compound	symmetry	functional	m_h [mₑ]
RbMnIBr2	No. 11	ML-r2SCAN+U+rVV10	3.9
MgCoBi2V3(AsO4)6	No. 1	ML-r2SCAN+U	22.0
W3MoSe8	P-6m2	ML-r2SCAN+rVV10	0.94
LiCoCrO4	C2/c	ML-r2SCAN+U	3.17
Rb2AgSb	No. 63	ML-r2SCAN+rVV10	3.03
SrZnO2	R-3m	ML-r2SCAN	2.14
GaCaF6	R-3	ML-r2SCAN+U	13.7
Re2TcI9	P21/m	ML-r2SCAN+rVV10	5.2
Rb9Co2Ca5O21	No. 15	ML-r2SCAN+U	9.6
La3Ga5HfO14	P321	ML-r2SCAN	4.8
Ba3Sr2PtO9	No. 186	ML-r2SCAN+U	6.8
K2MnSnBr6	No. 148	ML-r2SCAN+U+rVV10	1.21